Estimates from a network trained on simulations (not calculations)

[ML-DFT-HSE06] Tm2ZnS4 in Fd-3m, No. 227: high-frequency dielectric constant = 5.44
[ML-DFT-HSE06] TlAcO2 in P63/mmc, No. 194: high-frequency dielectric constant = 5.04
[ML-DFT-r2SCAN] SnHfSe3 in P-1, No. 2: r2SCAN electronic dielectric constant = 10.6
[ML-DFT-r2SCAN] SrAl2O(BO3)2 in R32, No. 155: r2SCAN electronic dielectric constant = 2.32
[ML-DFT-r2SCAN] Ag2FeAlS4 in I-42m, No. 121: r2SCAN electronic dielectric constant = 7.55
[ML-DFT-r2SCAN] Li3TaO4 in P1: high-frequency dielectric constant = 3.59
[ML-DFT-r2SCAN] LuIn7O12 in P42/nmc, No. 137: r2SCAN electronic dielectric constant = 4.30
[ML-r2SCAN and r2SCAN+rVV10] NaCaP in P-62m, No. 189: high-frequency dielectric constant = 6.81
[ML-r2SCAN+U and HSE06] CuNiGeO4 in Imma, No. 74: high-frequency dielectric constant = 4.29
[ML-DFT-HSE06] BrAl(BF4)2 in C2/c: high-frequency dielectric constant = 1.90
[ML-DFT-HSE06] NaCr3S5 in P4/nnc, No. 126: high-frequency dielectric constant = 7.42
[ML-DFT-r2SCAN] SnSi5 in Imm2, No. 44: high-frequency dielectric constant = 12.5
[ML-r2SCANh] BaYb2In4Sb12 in Pc: high-frequency dielectric constant = 16.8
[ML-HSE06, on the structure from r2SCAN+U] Zr4Mo7TeO32 in P1, No. 1: high-frequency dielectric constant = 3.63
[ML-DFT-r2SCAN] MgAl2SiP4 in Cm, No. 8: r2SCAN electronic dielectric constant = 7.57
[ML-DFT-r2SCAN] Hg2Al4GeSiP8 in Pm, No. 6: r2SCAN electronic dielectric constant = 9.4
[ML-DFT-r2SCAN] NaCdVO4 in Cmcm: high-frequency dielectric constant = 3.67
[ML-r2SCAN+U and HSE06] iron(III) fluoride in P2221, No. 17: high-frequency dielectric constant = 2.52
[ML-DFT-r2SCAN] KSi6H11Ir in P-1, No. 2: r2SCAN electronic dielectric constant = 4.18
[ML-DFT-HSE06] Sr3Ca4MgO8 in I-4m2, No. 119: high-frequency dielectric constant = 3.37
[ML-DFT-r2SCAN] Sr3Ca4SnO11 in P21/c, No. 14: high-frequency dielectric constant = 3.53
[ML-r2SCAN and r2SCAN+rVV10] CuInTeS in Cc: high-frequency dielectric constant = 10.6
[ML-DFT-HSE06] NbTiO3 in P1: high-frequency dielectric constant = 8.9
[ML-DFT-HSE06] Ba2Dy2Sc3O2F17 in P21/c: high-frequency dielectric constant = 2.43